Estimated by a model fitted to DFT

Ni₃Se₂ (10-11)/Y₃Ge₅ (001) stack by ML-predicted r2SCAN+rVV10 → work of separation W_sep 1.48 J/m2
Nb₃Pt (110)/LiZn (110) stack by ML-predicted r2SCAN+rVV10 → work of separation W_sep 3.07 J/m2
P21/m Ta2Se3(10-1) on I-42d CuAlSe2(110) by ML-predicted r2SCAN+rVV10 (remark: this method failed a lab check: work of separation) → work of separation W_sep 0.28 J/m2
YNi₂ (111)/HfSe₂ (0001) stack by ML-predicted r2SCAN+rVV10 (remark: this method failed a lab check: work of separation) → work of separation W_sep 1.68 J/m2